| compound | space group | system | theory | remark | result |
|---|---|---|---|---|---|
| TaTiCuO₅ | C2/m | - | ML-r2SCAN | - | bulk modulus K 92 GPa |
| film of Tl(0001) on Li₂O(110) (antifluorite type) | - | - | ML-r²SCAN+rVV10 with HSE06 band edges | - | electron barrier height 3.5 eV |
| Sb₄₈Se₃₀Te₁₅Mg₇ glass | - | - | ML-r²SCAN with HSE06's shift | a learned potential made the glass; this method failed a lab check | predicted Tauc-plot optical bandgap 0.7 eV |
| W₃Cr gate on a-Al₂O₃ | - | - | ML-r2SCAN | a learned potential made the glass; this method failed a lab check | Φm,eff 4.0 eV |
| Si₄Ag₂MoW₂ | Pm | neutral silicon vacancy, under silicon-rich conditions | ML-r2SCAN | - | E_f 1.6 eV |
| MgIn2Ag3Ge2 | Fm-3m | neutral In vacancy, In-rich | ML-PBEsol | - | E_f 0.1 eV |
| CuPb₂O₂Cl₂ (2L) | - | - | ML-r²SCAN+rVV10 | this method failed a lab check | work of separation 0.35 J m⁻² |
| V₃Al₃ZrSb₂O₁₈ | P-1 | - | ML-r²SCAN+U | - | effective mass of electrons 9 m₀ |